# Machine-learning estimates for known or invented materials

formula, functional, remark, work of separation W_sep [J m⁻²]
"AgScO2(01-12)/hexagonal MoS2(0001) interface, lattice match 2", ML-r2SCAN+rVV10, this method failed a lab check, 0.45
LaSe(100)/Cu2HgGeS4(001) interface, ML-r2SCAN+rVV10, this method failed a lab check, 1.69
TaO2(100)/V3Ge(110) interface, ML-r2SCAN+rVV10, this method failed a lab check, 3.18
Pm-3m Ti3InN(100) on Ccce AuSn4(010), ML-r2SCAN+rVV10, this method failed a lab check, 2.16
LaAsTe(001)/MgGeP2(110) interface, ML-r2SCAN+rVV10, this method failed a lab check, 0.85
BaO2(001)/GdSb(100) interface, ML-r2SCAN+rVV10, this method failed a lab check, 1.06
MgBr2(0001)/Ga7Te10(01-12) interface, ML-r2SCAN+rVV10, this method failed a lab check, 0.12
Na2S(111)/SrTe(100) interface, ML-r2SCAN+rVV10, this method failed a lab check, 0.40
"SrCl2(110)/Cu(110) interface, lattice match 2", ML-r2SCAN+rVV10, this method failed a lab check, 0.77
Pt(110)/orthorhombic BiVO4(001) interface, ML-r2SCAN+rVV10, this method failed a lab check, 1.19
"Fm-3m SrCl2(111) on P-4m2 InGaAs2(100) [zincblende (110)], fit 2", ML-r2SCAN+rVV10, this method failed a lab check, 0.34
F-43m GaAs(110) on Fm-3m HgF2(110), ML-r2SCAN+rVV10, this method failed a lab check, 2.04